None of the values below was calculated or measured; each is a machine-learned estimate of what the named method would yield. Some random noise has been added.

The ML-estimated HSE06 data give the neutral binding energy (referenced to the two isolated neutral defects, positive if pairing is favoured) for a complex of Si substituting for O and an interstitial Ag atom at nearest-neighbour separation in InGaZnO4 as 2.64 eV.
Estimated complex binding energy (sum of the two neutral formation energies minus that of the neutral pair) for the Si-on-Se substitution immediately neighbouring Mo on the W sublattice in bulk 2H-WSe2 (ML-estimated HSE06): 0.7 eV.
The ML-estimated HSE06 prediction for the binding energy (energy released when two neutral defects form a neutral pair) of the Fe interstitial next to one Au atom in an interstitial position in SiO2 is about 2.5 eV.
For the binding energy (neutral pair relative to its separate neutral parts, positive if bound) of the Pd-on-La substitution paired with an extra Cl atom between lattice sites at nearest-neighbour distance in rhombohedral LaAlO3, ML-estimated HSE06 yields 3.7 eV.
The table lists the ML-estimated HSE06 defect-pair binding energy for C on the Ca sublattice in the first coordination shell of As substituting for F in fluorite CaF2 (remark: all defects neutral) as 6.9 eV.
In ML-estimated HSE06, the pair binding energy (energy of the isolated neutral defects minus that of the neutral pair) associated with substitutional As on the Se site in the first coordination shell of the Ag_Zn substitutional defect in ZnSe is 0.7 eV.
For a pair of adjacent defects in rutile GeO2 comprising interstitial Ni and the Se_O substitutional defect (remark: all defects neutral), the ML-estimated HSE06 pair binding energy is 0.7 eV.
